These notes report only estimates from a machine-learned model of what the named methods would give, not calculations or measurements. Some random noise has been added.

The estimated HSE06 result for the pair binding energy of a vacancy on the Ti sublattice adjacent to one Ru atom in an interstitial position in anatase TiO2 (remark: all defects neutral) is 7.0 eV.
Our estimated HSE06 estimate of the pair stabilization energy (energy saved by combining two neutral defects into a neutral complex) for the 1NN complex of one C atom in an interstitial position with the H_i defect in SnO (P4/nmm) is 1.7 eV.
In estimated HSE06, the neutral-state binding energy associated with zinc-blende CdTe with Br occupying one Te site sitting right next to the C-on-Te substitution is 1.0 eV.
For GaAs (F-43m) with Ta at an interstitial site sitting right next to the La_Ga substitutional defect, the pairing energy (isolated neutral defects minus neutral pair, positive if bound) at the estimated HSE06 level of theory is 1.5 eV.
Using estimated HSE06, we find that the pair stabilization energy (energy saved by combining two neutral defects into a neutral complex) for a pair of adjacent defects in ZnTe comprising an interstitial Sc atom and an extra Al atom between lattice sites is 0.9 eV.
For the neutral-pair binding energy (positive when the pair is more stable than its separate neutral parts) for Cl substituting for Te directly beside interstitial W in CdTe, the estimated HSE06 value is 1.1 eV.
Checked the estimated HSE06 neutral-pair binding energy (positive when the pair is more stable than its separate neutral parts) for the 1NN complex of substitutional Re on the Ti site with H substituting for O in TiO2 (P42/mnm) and got 0.27 eV.
The short answer is that the estimated HSE06 binding energy (separated minus paired, all defects neutral) for a single W atom replacing B and a single As atom replacing N in adjacent positions in the cubic BN lattice is -0.23 eV.
In the case of Ti on the In sublattice with Al at an interstitial site as its nearest neighbour in InP, the pair binding strength (energy by which the neutral pair lies below its separate neutral constituents) from estimated HSE06 is 0.4 eV.
The estimated HSE06 pair binding energy (energy of the isolated neutral defects minus that of the neutral pair) for one Na atom in an interstitial position with the F_i defect as its nearest neighbour in bulk 2H-WS2 is 1.34 eV.
Estimated HSE06 predicts the pairwise binding energy for a complex of one Li atom in an interstitial position and substitutional In on the Ca site at nearest-neighbour separation in CaF2 (remark: all defects neutral) to be 1.1 eV.
The estimated HSE06 functional places the pair dissociation energy (energy needed to split the neutral pair into isolated neutral defects) for tetragonal SrTiO3 with interstitial Pt sitting right next to one S atom in place of a host O atom at about 0.9 eV.
Modelling a pair of adjacent defects in monolayer WS2 comprising an extra Cu atom on the monolayer and C on the S sublattice with estimated HSE06, one finds that the neutral binding energy (referenced to the two isolated neutral defects, positive if pairing is favoured) is about 2.62 eV.
In the case of a complex of interstitial Na and P on the Al sublattice at nearest-neighbour separation in wurtzite AlN, the binding energy (energy released when two neutral defects form a neutral pair) from estimated HSE06 is 1.5 eV.
Estimated HSE06 neutral binding energy (referenced to the two isolated neutral defects, positive if pairing is favoured) for the 1NN complex of In occupying one Ge site with a vacancy on the Ge sublattice in rutile GeO2: 1.2 eV.
